ML-r2SCAN gives a Fe3V/amorphous HfSiO4 stack, with 7 interfacial O atoms per nm² (remark: a learned potential made the glass; this method failed a lab check) an effective metal work function of 4.96 eV. ML-r2SCAN predicts that Sc2O2Te (P2221) (remark: without LO-TO splitting) has a highest phonon wavenumber at q = 0 (without LO–TO splitting) of 578 cm-1. ML-r2SCAN gives the Y-Pd-Au compound Y3PdAu2 (P4/mmm) a shear modulus of elasticity of 33.6 GPa. ML-r2SCAN with HSE06 band edges predicts that the WIr3/O-terminated diamond(111) interface (remark: this method failed a lab check) has an n-SBH of 3.65 eV. ML-r2SCAN predicts that a (01-15)-oriented surface of CuScO2 (copper scandium oxide) (R-3m) (from the bulk band edges) has a valence band maximum below the vacuum level of 4.67 eV. ML-r2SCAN predicts that La dissolved in Al at 750 K has a grain boundary segregation free energy of -1.79 eV. ML-HSE06 with spin–orbit coupling gives the GaSb0.9375As0.0625/CdS0.25Se0.6875Te0.0625 heterojunction on a (001) Al0.875Ga0.125Sb substrate (remark: this method failed a lab check) a barrier height for holes going from GaAs0.0625Sb0.9375 to CdS0.25Se0.6875Te0.0625 of 1.37 eV. ML-r2SCAN gives Co3GaC (cobalt gallium carbide) (I-43d) an E_form of 0.06 eV atom⁻¹. ML-r2SCAN predicts that a dilute Ru impurity in Nb (Im-3m) has a ΔH_sol (elemental solute reference) of -1.14 eV. ML-r2SCAN predicts that one ruthenium and one iridium atom with their lattice sites swapped in IrRuSi (iridium ruthenium silicide) (P-62m) (charge: 0) has a swap energy ΔE_swap for two nearby atoms of -0.08 eV. ML-r2SCAN+rVV10 with HSE06 band edges gives P63/mcm Zr5Al3C(10-10) on P21/c BaO2H2(10-1) (remark: this method failed a lab check) an n-SBH of 1.87 eV. ML-r2SCAN predicts that a crystalline NbC/amorphous HfO2 stack (remark: a learned potential made the glass; this method failed a lab check) has an effective metal work function of 4.10 eV. ML-r2SCAN+rVV10 gives Pd5As3 (palladium arsenide) (Pnma) a shear modulus of elasticity of 25.7 GPa. ML-HSE06 gives LaMg3P3 (P63/mmc) a high-frequency relative permittivity of 7.94. ML-r2SCAN+rVV10 predicts that the (010) surface of Li6MoNiAs4 (I222) has a valence band maximum below the vacuum level of 3.65 eV. ML-r2SCAN on a learned potential's paths predicts that interstitial Ir (Ir_i) diffusion in SnTe6Ir4 (I4/mmm) (path: the easiest) has an E_mig of 1.38 eV. ML-r2SCAN with HSE06 band edges predicts that the PdPb2/ZnS(001) interface (remark: this method failed a lab check) has an n-SBH of 1.65 eV. ML-r2SCAN and HSE06 gives Rb3K2TlF6 (rubidium potassium thallium fluoride) (C2/m) a high-frequency relative permittivity of 2.23. ML-r2SCAN+rVV10 with HSE06 band edges gives V(110) on Sb2O3(100) (valentinite structure) an n-SBH of 1.00 eV. ML-r2SCAN+rVV10 predicts that a-As74Ge17W9 (remark: a learned potential made the glass) has a volumetric mass density of 5.59 g/cm3. ML-r2SCAN+rVV10 predicts that TiN(001) on Ni2Si(210) (Co2Si structure) (remark: this method failed a lab check) has a work of interfacial separation per unit area of 2.03 J m⁻². ML-r2SCAN predicts that Li2BeTl3SnB3S13 (C2/m) has an E_form of -0.59 eV atom⁻¹. ML-r2SCAN predicts that Ni2Si on AlAs(001) has an interface energy E_int of 1.54 J m⁻². ML-r2SCAN+rVV10 gives Ru(0001)/N-ended ε-Fe2N-structured Ta2N(11−21) (remark: this method failed a lab check) a work of interfacial separation per unit area of 3.49 J m⁻². ML-r2SCAN+rVV10 with HSE06 band edges predicts that the single-layer PbI2/ZrSiTe interface (remark: this method failed a lab check) has an n-SBH of 0.71 eV. ML-r2SCAN predicts that CuCoSnS4 (Imma) has a low-frequency dielectric constant of 15.0. ML-r2SCAN+rVV10 gives Fm-3m AgCl(100) on P4/mmm FePt(001) (remark: this method failed a lab check) an interface separation energy of 1.90 J m⁻². ML-r2SCAN+rVV10 gives KCdSbTe3 (P2_1/m) an E_form of -0.57 eV atom⁻¹. ML-r2SCAN+U predicts that the (001) surface of Na3CoO3 (P-1) (from the bulk band edges) has a valence band maximum below the vacuum level of 3.56 eV. ML-r2SCAN predicts that Cs8Al5H15 (cesium aluminum hydride) (Fd-3) has a hole effective mass of 7.3 m₀. ML-r2SCANh predicts that TiPoO4 (Cmc21) (remark: without LO-TO splitting) has a highest phonon wavenumber at q = 0 (without LO–TO splitting) of 813 cm-1. ML-r2SCAN gives Ga2GeSe (I-42d) an orientation-averaged linear expansion coefficient α(300 K) of 8.8 ×10⁻⁶ K⁻¹.